Properties predicted by machine learning.

We ran ML-DFT (r2SCAN) on B1 Fe2 Mo2 Ta2 (space group I4/mcm) and found that its estimated band-gap energy is 0.00 eV.

We ran an ML model of the study of a defect (r²SCAN, against HSE06's band edges) on a hydrogen interstitial defect in Ag3 Ge5 P6 (space group I$\bar{4}$3m) (remark: further charges may be stable) and found that its defect formation energy at mid-gap under the most favorable growth conditions is 1.47 eV.

When a film of YNb on a-HfO$_{2}$ is calculated with ML-DFT (r2SCAN) (remark: a learned potential made the glass; this method failed a lab check), the effective work function of the metal on the dielectric is 3.29 eV.

We ran ML-r²SCAN with HSE06's shift on non-crystalline Nb$_{2}$O$_{5}$-TiO$_{2}$-SiO$_{2}$ (molar ratio 25.8:46.5:27.7) (remark: a learned potential made the glass; this method failed a lab check) and found that its estimated Tauc gap energy E$_{T}$ is 4.23 eV.

When a-Zr$_{66}$B$_{22}$Cr$_{7}$Si$_{5}$ is calculated with ML-DFT (r2SCAN) (remark: a learned potential made the glass; the modulus is about 15% above a fully relaxed glass's), the tensile modulus is 101 GPa.

When Ba1 In6 Sr2 (space group P6/mmm) is calculated with ML-DFT (r2SCAN), the estimated band-gap energy is 0.00 eV.

When Hf1 P2 Pt1 Th31 (space group P4mm) is calculated with ML-DFT (r2SCAN), the electron-phonon resistivity at 300 K is 49 μΩ·cm.

We ran ML-r²SCAN+rVV10 on a (210)-oriented Al1 As1 Mo3 Nb3 surface (space group Pmm2) and found that its work function Φ is 4.25 eV.

When PbZr0.25Sn0.75O3/KTa0.75Nb0.25O3 on BaSnO3(001) is calculated with an ML model of a dielectric-dependent hybrid + SOC (remark: this method failed a lab check), the band offset CBM(KTa$_{0.75}$Nb$_{0.25}$O$_{3}$) − CBM(PbZr$_{0.25}$Sn$_{0.75}$O$_{3}$) is -0.73 eV.

We ran ML-r²SCAN with HSE06 band edges on AlN(000$\bar{1}$) with a Nb$_{3}$In overlayer (remark: this method failed a lab check) and found that its electron injection barrier is 1.91 eV.

When Tl(0001) deposited on Sr-terminated SrZrO$_{3}$(010) is calculated with ML-r²SCAN+rVV10 (remark: this method failed a lab check), the ideal work of separation is 0.56 J/m^2.

When a (101)-oriented Mo1 Y2 surface (space group Pnma) is calculated with ML-DFT (r2SCAN), the specific surface energy is 1.13 J/m^2.

We ran ML-r²SCAN+rVV10 with HSE06 band edges on La(111) deposited on K-terminated KMgF$_{3}$(001) and found that its electron injection barrier is 2.50 eV.

We ran ML-r²SCAN+rVV10 on a dilute substitutional oxygen dopant in C (carbon) (space group P6$_{3}$/mmc) and found that its solution energy relative to the elemental solute is 3.23 eV.

We ran ML-r²SCAN+rVV10 on Cs1 H5 Na1 Pu1 (space group C2/c) and found that its hole effective mass is 10.4 m_0.

We ran ML-r²SCAN+rVV10 on non-crystalline SiO$_{2}$-Al$_{2}$O$_{3}$-BaO (molar ratio 49.4:17.6:32.9) (remark: a learned potential made the glass) and found that its material density is 3.54 g/cc.

We ran ML-hybrid DFT (HSE06) on Cu1 K1 Se4 (space group P2$_{1}$2$_{1}$2$_{1}$) and found that its estimated band-gap energy is 1.79 eV.

When α-Co$_{2}$Si(001) deposited on ferroelectric orthorhombic HfO$_{2}$(110) is calculated with ML-r²SCAN+rVV10 (remark: this method failed a lab check), the ideal work of separation is 1.89 J/m^2.

When a (201)-oriented Cu1 P1 Rb2 surface (space group Pnma) is calculated with ML-DFT (r2SCAN), the ionisation energy is 1.84 eV.

When Al3Sc(111) on Zr-ended ZrB2(0001) (aluminium diboride structure) is calculated with ML-r²SCAN+rVV10 (remark: this method failed a lab check), the ideal work of separation is 3.48 J/m^2.

When a zirconium-on-yttrium substitution in Pb1 S4 Y2 (space group Cmcm) (in the growth that favours it most) is calculated with ML-r²SCAN with HSE06 band edges (remark: further charges may be stable), the formation energy ΔE$_{f}$ with the Fermi level at the center of the bandgap is -0.14 eV.

When P63/mmc Hf(0001) on P42/mnm SnO2(101) is calculated with ML-r²SCAN+rVV10 (remark: this method failed a lab check), the ideal work of separation is 5.97 J/m^2.

We ran ML-HSE06 + SOC on In0.375Al0.625P/Al0.25Ga0.75As on GaAs(001) (remark: this method failed a lab check) and found that its band offset CBM(Al$_{0.25}$Ga$_{0.75}$As) − CBM(In$_{0.375}$Al$_{0.625}$P) is 0.15 eV.

We ran ML-DFT (r2SCAN) on a (011)-oriented As1 Te1 Zr1 surface (space group Immm) and found that its work function Φ is 5.05 eV.